Machine-learning estimates, not calculations

Q: What does estimated HSE06 give for the arsenic-calcium pair (AsAl–CaAl) in α-alumina [R-3c]?
A: The Eb (As_Al•• + Ca_Al• -> (As_Al-Ca_Al)•••, positive if bound) is -0.06 eV.

Q: What does ML-HSE06 give for the vacancy-carbon pair (Va_Si–C_i) in diamond cubic silicon?
A: The Eb (Va_Si× + C_i× -> (Va_Si-C_i)×, positive if bound) is 3.23 eV.

Task: estimate the ML-HSE06 result for the silicon-lithium pair (Si_Sb–Li_i) in zinc-blende gallium antimonide [F-43m].
Answer: Eb (neutral defects, positive if bound) 1.02 eV

Q: What does ML-HSE06 give for the tantalum-tellurium pair (TaZr–TeO) in monoclinic zirconia?
A: The Eb (Fermi level at the host's own trapped hole's level, positive if bound) is -0.8 eV.

Task: estimate the ML-estimated HSE06 result for the vacancy-carbon pair (Va_N–C_i) in wurtzite gallium nitride.
Answer: Eb (EF at midgap, positive if bound) 1.7 eV

Q: What does ML-HSE06 give for the tin-sodium pair (Sn_C–Na_i) in diamond (carbon)?
A: The Eb (EF at the CBM, positive if bound) is 0.46 eV.

Task: estimate the ML-HSE06 result for the arsenic-nitrogen pair (AsY–NO) in cubic yttrium oxide [Ia-3].
Answer: Eb (EF at the CBM, positive if bound) -0.3 eV

Task: estimate the estimated HSE06 result for the carbon-lithium pair (CTe–LiZn) in cubic zinc telluride.
Answer: Eb (C_Te× + Li_Zn′ -> (C_Te-Li_Zn)′, positive if bound) 0.43 eV